ML estimates for materials that may not exist

[ML-r2SCAN+rVV10] Sr4TeSe2S (space group P-4m2): isotropic average of the lattice thermal conductivity tensor at 300 K without isotopic disorder (phonon Boltzmann equation, r2SCAN meta-GGA) = 5.2 W/mK
[ML-r2SCAN+rVV10] AgInLa6Ba4Se15 (space group P2/c), at 300 K: isotopically pure lattice thermal conductivity = 0.65 W/mK
[ML-r²SCAN] CaSb4O8 (space group P-1), temperature: 300: isotropic average of the lattice thermal conductivity tensor at 300 K without isotopic disorder (phonon Boltzmann equation, r2SCAN meta-GGA) = 1.97 W/mK
[ML-r²SCAN] Hg2NaO2Br (space group P6_222), at 300 K: isotopically pure lattice thermal conductivity = 1.41 W/mK
[ML-r2SCAN+rVV10] MnBi6O10 (space group R-3m), at 300 K: isotopically pure lattice thermal conductivity = 1.67 W/mK
[ML-r2SCAN+rVV10] ScFeSe3 (space group Cmcm): isotropic average of the lattice thermal conductivity tensor at 300 K without isotopic disorder (phonon Boltzmann equation, r2SCAN meta-GGA) = 2.43 W/mK
[ML-r2SCAN+rVV10] HgZn2Be4Te4Se3 (space group Fmm2), at 300 K: isotopically pure lattice thermal conductivity = 4.3 W/mK
[ML-r²SCAN] CuHo2RbSe4 (space group Cmcm): isotropic average of the lattice thermal conductivity tensor at 300 K without isotopic disorder (phonon Boltzmann equation, r2SCAN meta-GGA) = 2.17 W/mK